Predictions of a model fitted to DFT for real and hypothetical materials (not first-principles results).

When H23C33SN3O5 in P-1 is calculated with ML-r2SCAN+rVV10, the hole mass is 10.1 m_0.
We ran ML-HSE06 on Te2CSe2 in P-3m1 and found that its predicted Eg is 0.24 eV.
When RbLiMgO2 in C2/m is calculated with ML-r2SCAN, the hole mass is 5.5 m_0.
We ran ML-r2SCAN on Cr19B37N in P-6m2 and found that its predicted Eg is 0.00 eV.